Surrogate-model predictions

With ML-predicted r²SCAN+rVV10, we obtain for a film of Fm-3m Ni(110) on P-6m2 WC(10-11) a work of separation of 4.3 J/m². Calculations on a film of Pnma PdSi(011) on Fd-3m HfMo2(110) with ML-predicted r²SCAN+rVV10 yield a work of separation of 4.07 J/m². With ML-predicted r²SCAN+rVV10, we obtain for a film of Pm-3m NdCd(100) on P-3m1 Ag2BaS2(0001) (remark: this method failed a lab check: work of separation) a work of separation of 1.98 J/m². With ML-predicted r²SCAN+rVV10, we obtain for a film of P6_3/mmc Ru(0001) on Pm-3m HoMg(110) a work of separation of 3.63 J/m². With ML-predicted r²SCAN+rVV10, we obtain for Pm-3m NbIr3(100) on P21/m ZrSe3(001) (remark: this method failed a lab check: work of separation) a work of separation of 2.33 J/m². With ML-predicted r²SCAN+rVV10, we obtain for I4/mmm SrGa4(112) on P4/nmm LaSF(001) (remark: this method failed a lab check: work of separation) a work of separation of 0.69 J/m². Calculations on P63/mmc Ta2AlC(0001) on P4/mbm V3B2(110) with ML-predicted r²SCAN+rVV10 yield a work of separation of 5.9 J/m². With ML-predicted r²SCAN+rVV10, we obtain for a film of P6_3/mmc WS2(0001) on Fm-3m Xe(111) a work of separation of 0.13 J/m². With ML-predicted r²SCAN+rVV10, we obtain for a film of P6/mmm NbAu2(10-11) on P2_13 PdGa(110) a work of separation of 2.9 J/m². With ML-predicted r²SCAN+rVV10, we obtain for a film of P6_3/mmc Zr2N2S(0001) on Fm-3m MgS(100) a work of separation of 0.51 J/m². Calculations on a film of Fm-3m CaS(100) on Fd-3m MgAl2O4(100) with ML-predicted r²SCAN+rVV10 yield a work of separation of 1.5 J/m². With ML-predicted r²SCAN+rVV10, we obtain for a film of P-3m1 SiTe2(10-10) on F-43m GaAs(100) (remark: this method failed a lab check: work of separation) a work of separation of 0.7 J/m².